Estimated by a model fitted to DFT

Compound; Method; Remark; Result
magnesium(0001)/B-terminated zirconium diboride (0001) interface; ML-estimated r²SCAN+rVV10; this method has passed no lab check, and failed one on pairs that react; separation work 4.01 J/m2
Nb3Al2C(100) (P4132)/niobium-germanium(100) (Pm-3n); ML-estimated r²SCAN+rVV10; -; ideal work of separation (W_sep) 4.63 J/m2
nickel(100) (Fm-3m)/Ta3Al2C(100) (P4132); ML-estimated r²SCAN+rVV10; -; ideal work of separation (W_sep) 4.71 J/m2
Ba2Bi2O5(10-1) (P21/c)/lead selenide (111) (Fm-3m); ML-estimated r²SCAN+rVV10; -; ideal work of separation (W_sep) 0.71 J/m2
aluminum(001)/O-terminated PdCoO2(0001) interface; ML-estimated r²SCAN+rVV10; this method has passed no lab check, and failed one on pairs that react; separation work 4.39 J/m2
lanthanum(0001) (P63/mmc)/Pd3Te2(021) (Cmcm); ML-estimated r²SCAN+rVV10; -; ideal work of separation (W_sep) 3.03 J/m2
KNdS2(0001) (R-3m)/zinc selenide (110) (F-43m); ML-estimated r²SCAN+rVV10; -; ideal work of separation (W_sep) 0.23 J/m2
silicon ditelluride (0001) (P-3m1)/Ba2ZnAs2(010) (Ibam); ML-estimated r²SCAN+rVV10; this method failed a lab check: work of separation; ideal work of separation (W_sep) 0.74 J/m2